These calculated values have been blurred a little, so none is exact

[approximate HSE06] HfZrO4 (space group Pc), Y atom occupying a Zr site beside Ta replacing a Hf atom, an ordered alloy (remark: some electrons of Ta_Hf–Y_Zr(-5) may be the host's own; Ta_Hf–Y_Zr(-5) may not be converged; some electrons of Ta_Hf(-4) may be the host's own): binding energy (positive if they attract) (Fermi level at the conduction band's bottom) = -0.22 eV
[approximate HSE06] α-Al2O3 (space group R-3c), F atom occupying an O site next to a V_Al vacancy (remark: the host may rearrange around F_O–v_Al(+1)): transition level below conduction band (+1/0) = 7.26 eV
[approximate HSE06] bixbyite Sc2O3, complex of an Al_Sc substitution and a scandium vacancy: binding energy (positive if they attract) (between neutral defects) = 0.64 eV
[approximate HSE06] wurtzite AlN (space group P63mc), B replacing an Al atom paired with Y at an Al site: binding energy evaluated at the conduction band's bottom = 0.44 eV
[approximate HSE06] zinc-blende GaP, Mg atom occupying a Ga site paired with a Ga vacancy (remark: Mg_Ga–v_Ga can rearrange into a lower defect; v_Ga can rearrange into a lower defect): reaction energy gain for Mg_Ga(-1) + v_Ga(-2) → Mg_Ga–v_Ga(-3) = -0.69 eV
[approximate HSE06] MgO (space group Fm-3m), 1NN complex of substitutional Na on the Mg site with Ga at a site normally held by Mg: binding energy (positive if they attract) (between neutral defects) = 5.98 eV
[approximate HSE06] c-In2O3, N in place of one O atom: thermodynamic charge transition level (0/-1) from the valence band = 2.06 eV
[approximate HSE06] zinc-blende GaAs (space group F-43m), nearest-neighbor pair of substitutional N on the As sublattice and B in place of one Ga atom (remark: B_Ga–N_As(-2) has rearranged away from the named sites): transition level above valence band (0/-2) = 0.37 eV